Crystal; Space group; Method; Shear modulus [GPa]
NbTiB; P-62m; ML-DFT (r2SCAN); 132